Approximate values: calculated results with some random noise added.

In approximate r²SCAN, the dopant energy at the interface relative to that in bulk In0.25Ga0.75As associated with the In0.25Ga0.75As/GaAs(001) heterojunction with an interfacial Bi_As defect (1.56×10¹⁴ per cm²) is about 0.01 eV.
The approximate PBE0 result for the (+/0) donor level above the valence band of Be on Al's site next to a vacancy of N in wurtzite AlN (P63mc) is about 2.2 eV.
The approximate r²SCAN value of the migration energy along [0 0 1] for Au interstitial migration in α-quartz SiO2 (charge state +1) is about 0.39 eV.
With exchange and correlation described by approximate HSE06 with spin–orbit coupling, the E_seg (bulk → site) for the Sn dopant occupying void site 1, surrounded by 1 Ti and 8 Si atoms, in the film of amorphous-Ti0.50Si0.50-on-Si contact sample 1 is 0.09 eV.
